Estimated by a model fitted to DFT

crystal & symmetry & case & theory & remark & result \\
\hline
zinc-blende ZnS & - & migration of the Mo interstitial, q=+1 & estimated hybrid DFT (HSE06) & - & migration barrier 0.96 eV \\
Ga2O3 & C2/m & Bi migration by the interstitial mechanism, β-phase, charge +5 & ML-DFT (r2SCAN) & - & migration barrier 1.84 eV \\
TiO2 & P42/mnm & Zr migration by the interstitial mechanism, rutile, charge +2 & ML-predicted DFT (r2SCAN) & - & migration barrier 1.64 eV \\
α-Al2O3 & No. 167 & pair made of Cu in an interstitial position and a Br-on-O substitution & ML-predicted hybrid DFT (HSE06) & shallow levels aren't counted & (4+/3+) level relative to the valence band maximum 0.54 eV \\
bixbyite In2O3 & Ia-3 & Li on In's site next to Nb on In's site & surrogate hybrid DFT (HSE06) & - & binding energy E_b (energy cost of separating the pair) for Li_In^- + Nb_In^2+ → (Li_In–Nb_In)^+ 1.25 eV \\
InGaZnO4 & No. 10 & pair made of F in an interstitial position and a Zr-on-Zn substitution, ordered arrangement of the alloy atoms & ML-estimated hybrid DFT (HSE06) & shallow levels aren't counted & (2+/+) level's depth below the conduction band minimum 2.74 eV \\
hexagonal BN & - & pair made of a Ba-on-B substitution and B on the N site & ML-estimated hybrid DFT (HSE06) & - & binding energy E_b (energy cost of separating the pair) for B_N^0 + Ba_B^+ → (B_N–Ba_B)^+ 3.28 eV \\
tungstenite (WS2) & No. 194 & pair made of Ni in an interstitial position and a C-on-W substitution & ML-hybrid DFT (HSE06) & - & binding energy E_b (energy cost of separating the pair) for C_W^- + Ni_i^0 → (C_W–Ni_i)^- 1.33 eV \\
diamond (C) & - & K-vacancy complex & ML-predicted hybrid DFT (HSE06) & - & binding energy E_b (energy cost of separating the pair) for K_C^3- + V_C^- → (K_C–V_C)^4- 6.85 eV \\
cubic Sc2O3 & - & pair made of Be in an interstitial position and a Hf-on-Sc substitution & ML-hybrid DFT (HSE06) & shallow levels aren't counted & (3+/+) level's depth below the conduction band minimum 1.42 eV \\
zircon-type HfSiO4 & - & pair made of Cu in an interstitial position and a W-on-Hf substitution & ML-hybrid DFT (HSE06) & - & binding energy E_b (energy cost of separating the pair) for W_Hf^0 + Cu_i^+ → (W_Hf–Cu_i)^+ 0.76 eV \\
ZnO & - & pair made of a Ti-on-Zn substitution and an In-on-Zn substitution & ML-hybrid DFT (HSE06) & - & binding energy E_b (energy cost of separating the pair) for Fermi level at the valence band maximum -0.88 eV \\